Machine-learning estimates, not calculations

P-6m2 LiPd(10-10) on Pnma Ca2Ge(100) by ML-estimated r2SCAN+rVV10 (remark: this method failed a lab check: work of separation) → ideal work of separation (W_sep) 1.73 J/m^2